Machine-learning estimates, not calculations

According to estimated DFT-HSE06, a nearest-neighbor Nb_Si–H_i pair in α-quartz SiO2 (No. 154) has a binding energy (positive if they attract) (Nb_Si(0) + H_i(0) → Nb_Si–H_i(0)) of 2.48 eV. At the estimated DFT-HSE06 level, a nearest-neighbor Al_Hf–Lu_Hf pair in ferroelectric orthorhombic HfO2 shows a binding energy (positive if they attract) (Al_Hf(+1) + Lu_Hf(+1) → Al_Hf–Lu_Hf(+2)) of 1.24 eV. According to ML-estimated DFT-HSE06, a nearest-neighbor Ba_Ge–Hf_Ge pair in rutile GeO2 (No. 136) has a binding energy (positive if they attract) (Ba_Ge(+1) + Hf_Ge(0) → Ba_Ge–Hf_Ge(+1)) of 0.38 eV. According to ML-estimated DFT-HSE06, Nb on Zn's site next to a vacancy of O in wurtzite ZnO (P63mc) has a binding energy (positive if they attract) (Nb_Zn(+3) + v_O(0) → Nb_Zn–v_O(+3)) of 0 eV. According to ML-estimated DFT-HSE06, W on Si's site next to interstitial Be in HfSiO4 (I41/amd) has a binding energy (positive if they attract) (W_Si(0) + Be_i(0) → W_Si–Be_i(0)) of 1.26 eV. According to ML-predicted DFT-HSE06, In on Zr's site next to Mg on Zr's site in monoclinic ZrO2 (P21/c) has a binding energy (positive if they attract) (In_Zr(0) + Mg_Zr(+1) → In_Zr–Mg_Zr(+1)) of 0.79 eV. At the estimated DFT-HSE06 level, Ag on C's site next to Pt on C's site in 4H-SiC (P63mc) shows a binding energy (positive if they attract) (Ag_C(-2) + Pt_C(-1) → Ag_C–Pt_C(-3)) of 0.9 eV. According to ML-estimated DFT-HSE06, a nearest-neighbor Zr_W–V_S pair in tungstenite (WS2) (No. 194) has a binding energy (positive if they attract) (Fermi level at the valence band's top) of 0.39 eV. According to ML-DFT-HSE06, a nearest-neighbor Mg_In–Na_In pair in bixbyite In2O3 (No. 206) has a binding energy (positive if they attract) (Mg_In(0) + Na_In(+1) → Mg_In–Na_In(+1)) of 1.26 eV. According to estimated DFT-HSE06, a nearest-neighbor Ca_Al–Li_Al pair in α-Al2O3 has a binding energy (positive if they attract) (Ca_Al(0) + Li_Al(0) → Ca_Al–Li_Al(0)) of 1.48 eV. According to ML-predicted DFT-HSE06, a nearest-neighbor Ga_Ge–Cu_i pair in zinc-blende Si0.5Ge0.5 (an ordered alloy) has a binding energy (positive if they attract) (Ga_Ge(-1) + Cu_i(+1) → Ga_Ge–Cu_i(0)) of 0.53 eV. According to estimated DFT-HSE06, a nearest-neighbor Li_Ga–Zr_Ga pair in GaN has a binding energy (positive if they attract) (Li_Ga(-1) + Zr_Ga(+1) → Li_Ga–Zr_Ga(0)) of 0.74 eV. At the ML-DFT-HSE06 level, a nearest-neighbor Si_W–Na_i pair in 2H-WSe2 shows a binding energy (positive if they attract) (Si_W(-2) + Na_i(+1) → Si_W–Na_i(-1)) of 0.99 eV. At the ML-DFT-HSE06 level, a nearest-neighbor As_O–C_O pair in cubic Y2O3 (No. 206) shows a binding energy (positive if they attract) (between neutral defects) of 2.81 eV. At the surrogate DFT-HSE06 level, a nearest-neighbor V_Si–Cr_i pair in beta-Si3N4 shows a binding energy (positive if they attract) (v_Si(-1) + Cr_i(+1) → v_Si–Cr_i(0)) of 5.53 eV. According to ML-predicted DFT-HSE06, a nearest-neighbor Mn_Al–H_i pair in AlN has a binding energy (positive if they attract) (Fermi level at mid-gap) of 1.31 eV. At the surrogate DFT-HSE06 level, a nearest-neighbor C_O–C_i pair in cuprite (Cu2O) shows a binding energy (positive if they attract) (C_O(0) + C_i(+2) → C_O–C_i(+2)) of 2.71 eV. According to ML-DFT-HSE06, a nearest-neighbor Sb_Ga–Be_i pair in InGaZnO4 (No. 10) (an ordered alloy) has a binding energy (positive if they attract) (between neutral defects) of -0.68 eV. At the ML-predicted DFT-HSE06 level, a nearest-neighbor S_O–S_O pair in MgO shows a binding energy (positive if they attract) (Fermi level at the valence band's top) of 0.44 eV. At the estimated DFT-HSE06 level, Se on N's site next to Te on O's site in Si2N2O (Cmc21) shows a binding energy (positive if they attract) (Fermi level at mid-gap) of 0.23 eV. According to ML-predicted DFT-HSE06, a nearest-neighbor Ge_La–K_i pair in A-La2O3 has a binding energy (positive if they attract) (between neutral defects) of 3.02 eV. At the ML-DFT-HSE06 level, a nearest-neighbor Ge_Ga–Na_i pair in GaAs shows a binding energy (positive if they attract) (between neutral defects) of -0.03 eV. At the surrogate DFT-HSE06 level, a nearest-neighbor Ta_Hf–F_i pair in ordered Hf0.5Zr0.5O2 (No. 7) (an ordered alloy) shows a binding energy (positive if they attract) (Ta_Hf(-1) + F_i(-1) → Ta_Hf–F_i(-2)) of 0.16 eV. According to ML-DFT-HSE06, a nearest-neighbor Li_Zn–W_Zn pair in zinc-blende ZnS has a binding energy (positive if they attract) (Li_Zn(-1) + W_Zn(0) → Li_Zn–W_Zn(-1)) of 0.09 eV.